Estimates, from a fitted model

# ML-estimated enthalpy of formation from the elements [eV/atom]; ML-estimated highest zone-center phonon frequency [cm⁻¹]
Lu2SiCl2 [R-3m] = -1.76 350
Fe1.1Ti1.9O4 = -2.70 660
LiIn13 = -0.08 180
Si3Co = -0.19 450
Br6N6 = 0.23 990
BiAsS = -0.22 270
FeRh2O4 = -1.14 630
Sc6Tl4Se2O17 = -2.45 810
YbCO3 = -2.64 1400
Na5ScO4 = -2.16 520
DyF5SeSrZn = -3.39 500
Gd3Zn14Au62 = -0.19 180
Ti2YPt = -0.65 270
TiTeS = -1.13 360
Sr2Y2O5 = -3.55 620
K2MgF6 = -2.76 510
CsCl2 = -1.56 320
RbBeF3 = -3.40 810
O2As3 = -0.79 660
GdCr2 = 0.06 260
H4IClO4 [Pnma] = -0.50 2900
Si6Br4O2 = -0.89 870
ZnCrO4 = -1.72 950
Cr6DySi6 = -0.39 460